1. 56.2In$_{2}$O$_{3}$-29.7ZnO-14.1SiO$_{2}$ glass (mol%): ML-r2SCAN+rVV10 (remark: a learned potential made the glass) ΔE$_{form}$ -1.88 eV atom⁻¹
2. tetragonal Mn$_{5}$VCr$_{2}$O$_{11}$ (space group I4$_{1}$22), migration of the chromium vacancy, ion charge: 3, path: the easiest: ML-r2SCAN+U on a learned potential's paths activation energy for migration 1.80 eV
3. tetragonal Pb$_{6}$CaTi$_{5}$O$_{17}$ (space group P4mm): ML-r2SCAN+rVV10 predicted bandgap 2.04 eV
4. monoclinic Sb$_{2}$Te$_{3}$ (space group C2/m), zirconium substitutional on antimony (Zr$_{\mathrm{Sb}}$): ML-HSE06 (remark: further charges may be stable) (+1/0) CTL above the VBM 0.51 eV
5. HgO2 (space group I4/mmm): ML-PBE0 (remark: without LO-TO splitting) highest-frequency Γ mode without LO–TO splitting 869 1/cm
6. RbAuBr4 (space group P21/c), temperature: 300: ML-r2SCAN+rVV10 Tr(κ$_{L}$)/3 of the isotopically pure material at room temperature (BTE, r2SCAN functional) 0.320 W/m·K
7. rhombohedral TlGeSe$_{3}$ (space group R-3c): ML-r2SCAN ΔE$_{f}$ -0.27 eV atom⁻¹
8. triclinic Sc$_{2}$Ca$_{2}$O$_{7}$ (space group P-1): ML-r2SCAN+U and HSE06 ε$_{s}$ 12.5
9. interface of GaAs with Al$_{0.1875}$Ga$_{0.8125}$As$_{0.625}$P$_{0.375}$ grown on AlAs$_{0.125}$P$_{0.875}$(001): ML-HSE06 + spin-orbit coupling (remark: this method failed a lab check) valence band lineup (GaAs measured from Al$_{0.1875}$Ga$_{0.8125}$As$_{0.625}$P$_{0.375}$) 0.35 eV
10. orthorhombic BaMnI4 (space group Pna2_1, No. 33): ML-r2SCAN predicted bandgap 3.24 eV
11. Sc2MgSiC (space group P4/mmm): ML-r2SCAN ω$_{p}$ 1.71 eV
12. BaBSe3 (space group P21/c), Be on B's site: ML-HSE06 (remark: further charges may be stable) (0/-1) CTL above the VBM 0.53 eV
13. 76.2SnO$_{2}$-5.8Ga$_{2}$O$_{3}$-10.6GeO$_{2}$-7.4WO$_{3}$ glass (mol%): ML-r2SCAN+rVV10 (remark: a learned potential made the glass) Young modulus 114 GPa
14. Sr4Cd3Ge5 (space group P-6m2), (10-13) surface: ML-r2SCAN surface energy per unit area 0.74 J m⁻²
15. ScP on Ge(111): ML-r2SCAN interface energy per unit area 0.64 J m⁻²
16. Sc5Al3Zn2Ga2Au3 (space group P-3m1), Au migration by the vacancy mechanism, path: the easiest: ML-r2SCAN on a learned potential's paths activation energy for migration 2.26 eV
17. Au2TlSbSe4 (space group P1): ML-r2SCAN+rVV10 electron band mass 0.44 mₑ
18. cubic V$_{3}$Si(100) (space group Pm-3n): ML-r2SCAN work function 3.96 eV
19. orthorhombic BaTiTeS$_{2}$(130) (space group C222$_{1}$): ML-r2SCAN work function 4.72 eV
20. monoclinic Ga$_{3}$Se$_{4}$ (space group Cc): ML-r2SCAN+rVV10 ΔE$_{f}$ -0.65 eV atom⁻¹
21. amorphous Sc49Si45Al6 oxynitride with 17% N: ML-r2SCAN (remark: a learned potential made the glass) energy of formation per atom -2.94 eV atom⁻¹
22. I4/mcm Mo5Si3(110) on F-43m ZnS(100): ML-r2SCAN+rVV10 with HSE06 band edges (remark: this method failed a lab check) electron injection barrier 1.66 eV
23. interface of In$_{0.4375}$Al$_{0.0625}$Ga$_{0.5}$P with AlP grown on Zn$_{0.4375}$Mg$_{0.5625}$S(001): ML-HSE06 + spin-orbit coupling (remark: this method failed a lab check) conduction band lineup (AlP measured from In$_{0.4375}$Al$_{0.0625}$Ga$_{0.5}$P) -0.54 eV
24. Y5Ba4Se14 (space group C2/m), (001) surface: ML-r2SCAN work function 5.15 eV